To the reader: each result here is what a machine-learned model estimates the named functional would give, not a calculation or measurement. Some random noise has been added.

The predicted binding energy (neutral pair relative to its separate neutral parts, positive if bound) for 1L WS2 containing an adsorbed C atom and the N_S substitutional defect as nearest neighbours, using ML-estimated HSE06, is 1.5 eV.
For In substituting for Si at the interface of Si (110) with an overlayer of ErSi (CrB type) (remark: an idealized interface), the segregation energy (minimum dopant energy over interface sites minus its energy within the semiconductor) at the ML-estimated r2SCAN level of theory is -1.0 eV.
With ML-estimated HSE06, the E_bind for neutral pair from neutral constituents (energy cost of separating the pair) for a nearest-neighbor Sc(i)–Br(Se) pair in 2H-tungsten(IV) selenide is about 0.34 eV.
If ML-estimated r2SCAN is used for an interface between V3Si and SiGe (001) containing an extra B atom between lattice sites (remark: an idealized interface), the resulting segregation energy (negative when the best interface site is more stable than a site inside the semiconductor) is about -4.1 eV.
Next is the Sn-on-Si substitution located at the Si (110)/Pt2Si boundary (remark: an idealized interface), where ML-estimated r2SCAN puts the segregation energy (best interface site versus semiconductor bulk, negative values favour pile-up) at -0.26 eV.
At the ML-estimated r2SCAN level, the interface segregation energy (referenced to the dopant inside the semiconductor, negative if the best interface site attracts it) for an interface between Ti5Si3 and SiGe (001) containing an extra vanadium atom between lattice sites (remark: an idealized interface) is about -3.4 eV.
In this work, the binding energy (positive if they attract) (between neutral defects) for Nb in an interstitial position adjacent to Sr on the Sc site in C-type scandia at the ML-estimated HSE06 level is 5.2 eV.
ML-estimated r2SCAN dopant segregation energy (positive if the dopant prefers the semiconductor interior to every interface site) for the Hf4CuSi4 (relaxed from COD 7213544)/SiGe (110) heterointerface hosting the C_i defect (remark: an idealized interface): -2.1 eV.
The ML-estimated HSE06 result for the E_bind for neutral defects (isolated defects minus complex) of a pair made of substitutional vanadium on the zinc site and substitutional bismuth on the indium site in indium gallium zinc oxide (P2/m, #10, long-range-ordered alloy) is 0.71 eV.
Method: ML-estimated HSE06; property: binding energy (positive if they attract) (between neutral defects); structure: a tungsten–rhenium defect pair (W_i–Re_Ge) in diamond-cubic germanium (Fd-3m, #227); value: 2.3 eV.
For reference, the ML-estimated HSE06 attachment energy (one extra neutral interstitial joining a neutral cluster, positive if bound) for the Mn_i defect held at a vacancy whose nearest neighbours include four B in diamond cubic Si (Fd-3m) is 2.3 eV.
The ML-estimated r2SCAN number for the relaxed adhesion energy (work per area to split the interface, minimized over which surface keeps the impurity) of Ag (111) on NiGe (111) with C at a coverage of 0.55 ML trapped beneath the film (remark: not checked against measurements) is 0.8 J m⁻².
Entry for a single Zr interstitial trapped by a single P2V defect in diamond-cubic Ge: ML-estimated HSE06 interstitial detachment energy (cost of moving the added interstitial far from the cluster, all species neutral) = about 3.4 eV.
For a system consisting of substitutional Te on the Si site at the interface of Os on Si (111) (remark: an idealized interface), the ML-estimated r2SCAN segregation energy (final minus initial energy as the dopant leaves the semiconductor interior for the best interface site) is -1.6 eV.
The short answer is that the ML-estimated HSE06 pairwise binding energy for Si substituting for S as a nearest neighbour of one Ge atom in place of a host W atom in 1L WS2 (remark: all defects neutral) is 1.7 eV.
Checked the ML-estimated r2SCAN dopant segregation energy (positive if the dopant prefers the semiconductor interior to every interface site) for the Sc interstitial at the interface between Sb and Si (110) (remark: an idealized interface) and got about -2.0 eV.
